Neural-network predictions for materials that may not exist (not first-principles results):

Crystal; Space group; Theory; Effective mass of electrons [m₀]
Fr₂AgInF₆ (francium silver indium fluoride); #225; ML-r2SCAN meta-GGA; 0.41